Task: estimate the ML-r2SCAN+rVV10 result for the AlF3(11−20)/Cu3Au(111) interface (remark: this method failed a lab check).
Answer: work of separation 0.28 J/m²

Task: estimate the ML-r2SCAN+rVV10 result for the Zr-ended Zr2SnC(0001)/Re(0001) interface (remark: this method failed a lab check).
Answer: work of separation 4.68 J/m²

Task: estimate the ML-r2SCAN+rVV10 result for the NaTaO3(120)/NiAl(110) interface (remark: this method failed a lab check).
Answer: work of separation 0.80 J/m²

Q: What does ML-r2SCAN+rVV10 give for the ZnO(10−10)/Al(001) interface (remark: this method failed a lab check)?
A: The work of separation is 1.74 J/m².

Q: What does ML-r2SCAN+rVV10 give for the ZrN(001)/Ir(111) interface (remark: this method failed a lab check)?
A: The work of separation is 3.91 J/m².

Task: estimate the ML-r2SCAN+rVV10 result for Rh(001) on Al2O3(100) (β-gallia structure) (remark: this method failed a lab check).
Answer: work of separation 0.90 J/m²

Task: estimate the ML-r2SCAN+rVV10 result for the La2SiO5(100)/Ta(110) interface (remark: this method failed a lab check).
Answer: work of separation 1.49 J/m²

Q: What does ML-r2SCAN+rVV10 give for the LiNbO3(11−20)/Ti(0001) interface (remark: this method failed a lab check)?
A: The work of separation is 3.54 J/m².